Read every value below as a machine-learned estimate of what the stated method would give, not as a calculation or measurement. Some random noise has been added.

We consider Pb(001) on YF₃(001) (β-YF3 structure) with an amount of O equivalent to 1.70 ML trapped beneath the film (remark: this method failed a lab check: a work of adhesion's change between two substrates), for which the ML-predicted r2SCAN+rVV10 relaxed separation work (lower of the values for leaving the impurity on the film or on the substrate) is 0.87 J/m².
For the interfacial work of separation (both surfaces relaxed, impurity retained by the one that binds it more strongly) of Ag(111) deposited over C at a dose of 1.2e15 cm^-2 on SiO₂(001) (α-cristobalite structure) (remark: not checked against measurements), ML-predicted DFT (r2SCAN) yields 0.25 J/m².
For the Ag(111)/WB(112) (α-MoB structure) interface with Cl at 2.6 atoms per nm² (remark: this method has passed no lab check, and failed one on pairs that react), the ML-predicted r2SCAN+rVV10 work of separation is about 1.4 J/m².
This section concerns Ir(001) on LiF(110) (rock salt structure) with 4.5e14 atoms/cm² of F trapped beneath the film (remark: not checked against measurements), whose relaxed separation energy per unit area in ML-predicted DFT (r2SCAN) is 0.6 J/m².
Next is the Ru(0001)/B-terminated VB₂(0001) (aluminium diboride structure) interface with C at a coverage of 0.56 ML (remark: this method has passed no lab check, and failed one on pairs that react), where ML-predicted r2SCAN+rVV10 puts the interfacial work of separation (both surfaces relaxed, impurity retained by the one that binds it more strongly) at 4.16 J/m².
